{"compound": "trigonal BaGdFeO6", "space_group": "P312", "method": "ML-r²SCAN+U and HSE06", "largest shear d [pC/N]": 10.6}
{"compound": "Li4BaAs2", "space_group": "R-3m", "method": "ML-r2SCAN", "electron mass (in the ab plane) [m_e]": 0.48}